Output of a DFT surrogate for known or invented materials (not calculations).

Calculations on N in the Ti matrix (T = 600 K) with ML-r²SCAN yield a free energy change per solute atom on segregation from the bulk to grain boundaries of -0.06 eV. Calculations on Ru in the Ti matrix (T = 500 K) with ML-r²SCAN yield a free energy change per solute atom on segregation from the bulk to grain boundaries of -0.54 eV. With ML-r²SCAN, we obtain for Na in the Rh matrix (T = 550 K) a free energy change per solute atom on segregation from the bulk to grain boundaries of -0.76 eV. With ML-r²SCAN, we obtain for Na in the Mo matrix (T = 900 K) a free energy change per solute atom on segregation from the bulk to grain boundaries of -1.12 eV. With ML-r²SCAN, we obtain for N in Mo at 450 K a free energy change per solute atom on segregation from the bulk to grain boundaries of -2.22 eV. With ML-r²SCAN, we obtain for Ru in Mo at 500 K a free energy change per solute atom on segregation from the bulk to grain boundaries of -0.98 eV. With ML-r²SCAN, we obtain for Fe-doped hcp-Co at 400 K a free energy change per solute atom on segregation from the bulk to grain boundaries of -0.14 eV. Calculations on Hf in Al at 650 K with ML-r²SCAN yield a free energy change per solute atom on segregation from the bulk to grain boundaries of -0.33 eV. Calculations on Cr in the Mo matrix (T = 800 K) with ML-r²SCAN yield a free energy change per solute atom on segregation from the bulk to grain boundaries of -0.38 eV. Calculations on Y in the Rh matrix (T = 550 K) with ML-r²SCAN yield a free energy change per solute atom on segregation from the bulk to grain boundaries of -1.21 eV. Calculations on Pd in the Rh matrix (T = 650 K) with ML-r²SCAN yield a free energy change per solute atom on segregation from the bulk to grain boundaries of -0.24 eV. With ML-r²SCAN, we obtain for Pb in the Ir matrix (T = 700 K) a free energy change per solute atom on segregation from the bulk to grain boundaries of -1.30 eV. Calculations on Cl in the Al matrix (T = 650 K) with ML-r²SCAN yield a free energy change per solute atom on segregation from the bulk to grain boundaries of -1.41 eV. Calculations on Sc in the Ni matrix (T = 600 K) with ML-r²SCAN yield a free energy change per solute atom on segregation from the bulk to grain boundaries of -0.94 eV. Calculations on Mg in Mo at 400 K with ML-r²SCAN yield a free energy change per solute atom on segregation from the bulk to grain boundaries of -0.58 eV. With ML-r²SCAN, we obtain for N in the W matrix (T = 800 K) a free energy change per solute atom on segregation from the bulk to grain boundaries of -2.78 eV. With ML-r²SCAN, we obtain for Cd in the Cu matrix (T = 900 K) a free energy change per solute atom on segregation from the bulk to grain boundaries of -0.49 eV. With ML-r²SCAN, we obtain for Hf in the Cu matrix (T = 750 K) a free energy change per solute atom on segregation from the bulk to grain boundaries of -0.83 eV. Calculations on Se in the Ir matrix (T = 400 K) with ML-r²SCAN yield a free energy change per solute atom on segregation from the bulk to grain boundaries of -1.48 eV. Calculations on Mg in the Ag matrix (T = 600 K) with ML-r²SCAN yield a free energy change per solute atom on segregation from the bulk to grain boundaries of -0.14 eV. With ML-r²SCAN, we obtain for Si in the Pd matrix (T = 600 K) a free energy change per solute atom on segregation from the bulk to grain boundaries of -0.94 eV. Calculations on N in the Cu matrix (T = 550 K) with ML-r²SCAN yield a free energy change per solute atom on segregation from the bulk to grain boundaries of -0.62 eV. Calculations on In in the Ta matrix (T = 500 K) with ML-r²SCAN yield a free energy change per solute atom on segregation from the bulk to grain boundaries of -0.36 eV. With ML-r²SCAN, we obtain for Fe in the Cu matrix (T = 750 K) a free energy change per solute atom on segregation from the bulk to grain boundaries of -0.14 eV.